non-crystalline Si0.41Al0.35Hf0.24OxNy (N/(N+O) = 0.29)
functional: ML-r2SCAN+rVV10
remark: a learned potential made the glass
avg. CN of cations: 4.60

monoclinic Sn5Sc6 in C2/m, No. 12
functional: ML-r²SCAN
longitudinal sound velocity: 4.84 km s⁻¹

orthorhombic Mg2TaN3 in Cmc21, No. 36
functional: ML-r²SCAN
Debye temperature θD from the average phonon frequency: 790 K

rhombohedral Ni3SiCu3 in R-3m, No. 166
functional: ML-r²SCAN
reflectivity for light of wavelength 450 nm: 51.9 %

rhombohedral Zn8Se3 in R-3m, No. 166
functional: ML-r2SCAN+rVV10
shear wave velocity: 1.92 km s⁻¹

Zr8ScTe3NO22 in Ima2
functional: ML-HSE
predicted electronic band gap Eg with SOC included: 3.93 eV

tetragonal Pd2AuGe in P4/mmm, No. 123
functional: ML-r²SCAN
reflectivity for light of wavelength 550 nm: 58.8 %

rhombohedral Ca2Ag6Al3 in R-3c, No. 167
functional: ML-r²SCAN
reflectivity for light of wavelength 550 nm: 64.3 %